Machine-learning estimates, not calculations

SrCaSi(001) grown on calcium carbonate (10$\bar{1}$4)
functional: ML-r2SCAN+rVV10
work of separation: 0.9 J/m²

R-3m Y2C(0001) on Pm-3m MgAu(110)
functional: ML-r2SCAN+rVV10
work of separation: 2.2 J/m²

Pnma NiGe(101) on R-3m NaHoS2(0001)
functional: ML-r2SCAN+rVV10
remark: this method failed a lab check: work of separation
work of separation: 0.5 J/m²

titanium nitride (001) deposited on zirconium silicate (101)
functional: ML-r2SCAN+rVV10
remark: this method failed a lab check: a work of adhesion's change between two substrates
work of separation: 1.3 J/m²

cobalt aluminide (110) deposited on yttrium oxyfluoride (0001)
functional: ML-r2SCAN+rVV10
remark: this method failed a lab check: a work of adhesion's change between two substrates
work of separation: 0.4 J/m²

tin dioxide (110) grown on indium monoselenide (0001) [P6$_3$/mmc]
functional: ML-r2SCAN+rVV10
work of separation: 0.3 J/m²

Im-3m V(110) on Fd-3m ZrW2(110)
functional: ML-r2SCAN+rVV10
work of separation: 5.1 J/m²

Pm-3m TiRu(100) on F-43m AgI(110)
functional: ML-r2SCAN+rVV10
remark: this method failed a lab check: work of separation
work of separation: 1.7 J/m²

niobium carbide (100) grown on rubidium chloride (110)
functional: ML-r2SCAN+rVV10
remark: this method failed a lab check: work of separation
work of separation: 0.4 J/m²

hafnium ditelluride (0001) grown on niobium(100)
functional: ML-r2SCAN+rVV10
work of separation: 1.8 J/m²

Pm-3m BaMoO3(110) on I-42d ZnGeAs2(110)
functional: ML-r2SCAN+rVV10
remark: this method failed a lab check: work of separation
work of separation: 1.1 J/m²

Sr$_2$Ru$_3$O$_{10}$(100) grown on YCo$_5$(0001)
functional: ML-r2SCAN+rVV10
work of separation: 2.6 J/m²

strontium carbonate (001) grown on SrBiO$_3$(011)
functional: ML-r2SCAN+rVV10
work of separation: 1.1 J/m²

Zr$_5$Si$_3$(0001) grown on praseodymium dihydride (111)
functional: ML-r2SCAN+rVV10
work of separation: 2 J/m²

chromium aluminum carbide (0001) grown on niobium(100)
functional: ML-r2SCAN+rVV10
work of separation: 4.6 J/m²

RuAl(110) on Sr-ended SrZrO3(010) (orthorhombic perovskite structure)
functional: ML-r2SCAN+rVV10
remark: this method failed a lab check: a work of adhesion's change between two substrates
work of separation: 1 J/m²

P63/mmc Os(10-11) on P6/mmm NbAu2(11-20)
functional: ML-r2SCAN+rVV10
work of separation: 4.9 J/m²

indium bismuthide (001) grown on scandium aluminate (100)
functional: ML-r2SCAN+rVV10
remark: this method failed a lab check: work of separation
work of separation: 0.5 J/m²

C2/m CoGe(100) on R-3c ZnCO3(10-14)
functional: ML-r2SCAN+rVV10
remark: this method failed a lab check: work of separation
work of separation: 0.5 J/m²

zirconium(0001) deposited on scandium nitride (001)
functional: ML-r2SCAN+rVV10
remark: this method failed its lab check
work of separation: 2.3 J/m²

CaGeN$_2$(110) grown on trigonal lanthanum oxide (01$\bar{1}$1)
functional: ML-r2SCAN+rVV10
work of separation: 1.3 J/m²

dicobalt boride (101) grown on aluminum(100)
functional: ML-r2SCAN+rVV10
work of separation: 4.2 J/m²

nickel(110) grown on arsenic telluride (100)
functional: ML-r2SCAN+rVV10
remark: this method failed a lab check: work of separation
work of separation: 2.5 J/m²

gold(111) deposited on niobium pentoxide (100)
functional: ML-r2SCAN+rVV10
remark: this method failed a lab check: a work of adhesion's change between two substrates
work of separation: 0.6 J/m²